At the ML-r2SCAN+U and HSE06 level, AgFeO4Se (P2_12_12_1, #19) shows a static permittivity of 12.0.
At the ML-PBE0 level, ZnBrF3 (P-6m2, #187) shows a static permittivity of 8.0.